Estimates from a network trained on simulations (not simulated directly).

Crystal, Theory, Remark, Interface separation energy [J/m²]
Mo(110) on Ti-ended Ti2SC(0001) (211 MAX structure), ML-r2SCAN+rVV10, this method failed a lab check, 4.7
iron(110) on a lithium tantalate (11−20) substrate, ML-r2SCAN+rVV10, this method failed a lab check, 1.9
Ti(0001) on OsB2(110) (ruthenium diboride structure), ML-r2SCAN+rVV10, this method failed a lab check, 5.6
Pt(001) on TaC(110) (rock salt structure), ML-r2SCAN+rVV10, this method failed a lab check, 5.0